Machine-learning estimates, not calculations

{"compound": "monoclinic ZrO2", "system": "C-on-O substitution as a nearest neighbour of substitutional In on the Zr site", "method": "surrogate HSE06", "remark": "shallow levels aren't counted", "+2/+1 charge-state transition energy above the VBM [eV]": 3.18}
{"compound": "polar orthorhombic HfO2", "system": "N substituting O and migrating via a O vacancy with charge -1", "method": "ML-predicted r2SCAN", "rate-limiting migration barrier [eV]": 2.55}
{"compound": "c-Si", "system": "complex of Te substituting for Si and the Mn_i defect at nearest-neighbour separation", "method": "estimated HSE06", "remark": "shallow levels aren't counted", "transition level above valence band (+2/+1) [eV]": 0.3}
{"compound": "4H-SiC", "system": "Co on Si's site next to interstitial K", "method": "surrogate HSE06", "remark": "shallow levels aren't counted", "ε(+2/+1) above the valence band maximum [eV]": 0.14}
{"compound": "wurtzite GaN", "system": "Nb on Ga's site next to interstitial H", "method": "estimated HSE06", "remark": "shallow levels aren't counted", "transition level above valence band (+1/0) [eV]": 2.57}
{"compound": "θ-Al2O3", "system": "C(i) with charge 0", "method": "ML-predicted HSE06", "migration barrier [eV]": 1.6}
{"compound": "GeO2", "space_group": "P42/mnm", "system": "+1 state of diffusing As interstitials, rutile", "method": "surrogate r2SCAN", "hopping barrier for long-range diffusion [eV]": 0.99}
{"compound": "α-quartz SiO2", "system": "nitrogen at an oxygen site paired with an O_i interstitial", "method": "surrogate HSE06", "binding energy associated with N_O(-1) + O_i(-2) → N_O–O_i(-3) [eV]": -1.53}